These calculated values have been blurred a little, so none is exact.

System: a vertical WTeSe/MoTeSe heterostructure of monolayers; functional: approximate r2SCAN+rVV10 with HSE06 band edges; electron barrier from the lower sheet into the upper: 0.19 eV.
The approximate r2SCAN+rVV10 with HSE06 band edges electron barrier from the lower sheet into the upper for a vertical TeO₂/WS₂ heterostructure of monolayers is 0.83 eV.
The approximate r2SCAN+rVV10 with HSE06 band edges data give the electron barrier from the lower sheet into the upper for a vertical PdSe₂/PtSSe heterostructure of monolayers as 0.22 eV.
Question: For GeH on MoSSe, what is the electron barrier from the lower sheet into the upper in approximate r2SCAN+rVV10 with HSE06 band edges? Answer: 0.8 eV.
With approximate r2SCAN+rVV10 with HSE06 band edges, the electron barrier from the lower sheet into the upper for a vertical SnSe₂/MoₓW₁₋ₓS₂ (x = 0.25) heterostructure of monolayers is -0.91 eV.
Estimated electron barrier from the lower sheet into the upper for ZrS3 on ZrNCl (approximate r2SCAN+rVV10 with HSE06 band edges): about -0.28 eV.
For the electron barrier from the lower sheet into the upper of Ca(OH)2 on GeSe, approximate r2SCAN+rVV10 with HSE06 band edges yields about 2.1 eV.
Within the approximate r2SCAN+rVV10 with HSE06 band edges approximation, the electron barrier from the lower sheet into the upper for a vertical WSTe/PtS₂ heterostructure of monolayers (remark: unreliable, as it has next to no gap) takes the value 1.06 eV.
